Estimates, from a fitted model

# ML-estimated band gap [electronvolts]; ML-estimated shear modulus [GPa]; ML-estimated volume per atom [Å³/atom]; ML-estimated static dielectric constant; ML-estimated thermal conductivity [W/mK]
Mn$_{0.68}$Fe$_{0.32}$SiN$_2$ is 2.93, 90, 10.85, 12.0, 9.5
Cr$_{0.06}$Ba$_{0.94}$ZnGeSe$_4$ is 2.14, 16, 28.2, 10.3, 0.96
orthorhombic zinc sodium telluride (ZnNa$_2$Te$_2$) (Pnma, orthorhombic) is 2.53, 11, 29.1, 11.0, 0.98
indium aluminum oxide (InAlO$_3$) is 4.30, 100, 10.66, 11.4, 13.7
K$_{1.88}$Rb$_{0.12}$Dy$_2$Ti$_3$O$_{10}$ is 3.37, 73, 12.72, 65, 1.92
Sc$_{0.25}$Yb$_{0.75}$I$_3$O$_9$ is 3.38, 23, 15.07, 11.5, 1.58
aluminum copper vanadium sulfide (AlCu$_{0.75}$V$_{3.25}$S$_8$) is 0.47, 40, 17.28, 13.6, 1.73
molybdenum tungsten selenide (Mo$_{0.82}$W$_{0.18}$Se$_2$) is 1.53, 35, 20.1, 13.6, 24.3
sodium cadmium phosphide (NaCdP) is 1.07, 26, 21.6, 17.4, 2.43
KB$_3$P$_2$O$_{0.01}$S$_{9.99}$ is 3.46, 11, 22.0, 7.0, 1.90
strontium lithium fluoride (SrLiF$_3$) is 11.03, 47, 11.68, 12.1, 3.51
holmium indium sulfide (HoInS$_2$) is 1.69, 25, 25.0, 28.2, 1.40
K$_{0.2}$In$_2$Cu$_{0.8}$AgSe$_4$ is 1.14, 16, 26.0, 11.6, 1.00
Ba6Cr4Te7O14 is 1.44, 27, 20.4, 13.5, 1.99
B$_4$Br$_6$CO is 4.13, 5.9, 25.8, 3.88, 2.55
Cs$_3$Bi$_{0.68}$Sb$_{1.32}$Br$_9$ is 2.40, 7.3, 38.3, 13.5, 0.256
Cu$_3$NbS$_{3.95}$Se$_{0.05}$ is 2.58, 25, 20.4, 6.2, 3.86
In$_8$S$_{7.99}$Te$_{7.01}$ is 1.31, 16, 27.2, 20.9, 0.98
Ba$_3$AsSb is 0.90, 16, 39.4, 24.2, 0.79
Ba$_{1.8}$Ca$_{0.2}$MgMoO$_6$ is 2.69, 80, 13.12, 20.5, 3.50
lead silver selenide (Pb$_{0.81}$Ag$_{0.19}$Se) is 0.41, 21, 27.3, 104, 0.56
NaPS$_3$ is 2.83, 9, 23.3, 8.5, 1.56
CsPb$_2$Cl$_{0.6}$Br$_{4.4}$ is 3.70, 7.4, 33.6, 23.7, 0.278
orthorhombic Ag$_2$GeO$_2$Se (Cmc2$_1$, orthorhombic) is 1.65, 16, 17.63, 10.3, 0.357